| Formula | Symmetry | System | Theory | Remark | Result |
|---|---|---|---|---|---|
| CuAlTe₂ (110) (I4̄2d) on top of GeO₂ (100) (P4₂/mnm) | - | - | ML-r2SCAN+rVV10 with HSE06 band edges | - | valence-band offset (film minus the substrate) 3.5 eV |
| MoNbTi₃ | C2/m | V_Nb× center, Nb-rich | ML-r²SCAN | - | defect formation enthalpy ΔHf 2.6 eV |
| NaK₃TeSeO₈ | P1̄ | - | ML-r2SCAN, quasi-harmonic to first order | - | αV/3 at 300 K (r2SCAN) 25 ×10⁻⁶ K⁻¹ |
| Cu₂O (110) (Pn3̄m)/BaMg₂Bi₂ (101̄1) (P3̄m1) stack | - | - | ML-r2SCAN+rVV10 | this method failed a lab check | work of separation (WoS) 1.6 J/m^2 |
| Na₁₂V₄O₁₇(111) surface | P1 | - | ML-r²SCAN | - | ionisation energy 4.6 eV |
| AlTi₃ZrS₈ | Imm2 | - | ML-HSE | - | average electron effective mass 0.9 mₑ |
| AlInLa | Immm | - | ML-GGA-PBEsol | - | estimated bandgap energy 0.0 eV |
| VFeCa₂O₆ | Cmc2₁ | Fe_Ca center | ML-DD-RSH-CAM | further charges may be stable | transition level ε(+1/0) measured from the VBM 3.4 eV |